About these data: all values are estimated by a machine-learned model of the named method and are neither calculated nor measured. Some random noise has been added.

This section concerns the Na(110)/Si-ended FeSi-type CoSi(111) interface with H at a dose of 8.3e14 cm^-2 (remark: not checked against measurements), whose relaxed film-substrate work of separation in estimated r2SCAN is about 1.2 J/m².
Q: What is the estimated HSE06 pair binding energy (neutral charge states, negative if unbound) for the Na interstitial and Ti at a site normally held by Si side by side in Si3N4? A: 1.0 eV.
For one Co atom in an interstitial position attached to the dopant-decorated vacancy Be3V in silicon (remark: all defects neutral), the interstitial trapping energy at the estimated HSE06 level of theory is 1.99 eV.
[estimated r2SCAN] The relaxed interfacial work of separation for a layer of In(101) on a substrate of aluminium diboride-type MgB2(10-11) with a sheet density of 4.4e14 O atoms per cm² sandwiched between them (remark: not checked against measurements) is 0.6 J/m2.
In estimated HSE06, the total neutral-cluster binding energy associated with a complex of one vacancy and two In and one Mg on adjoining lattice sites in silicon is about 5.4 eV.
The short answer is that the estimated r2SCAN film-substrate work of separation (including relaxation, with the impurity remaining on the surface where it is more stable) for a layer of Cu(111) on a substrate of lithium niobate-type LiNbO3(11-20) with B at a dose of 3.7e14 cm^-2 sandwiched between them (remark: not checked against measurements) is about 1.04 J/m².
Within estimated r2SCAN, the interfacial segregation energy (energy at the preferred interface site, taking the semiconductor interior as zero) for an interface between VSi2 and Ge(110) containing interstitial B (remark: an idealized interface) comes to about -3.3 eV.
